Learned estimates of DFT results (not first-principles results):

ML-r2SCAN run on Cu (Fm-3m, #225), dilute solid solution of zinc finished: heat of solution with respect to the pure elemental solute = -0.3 eV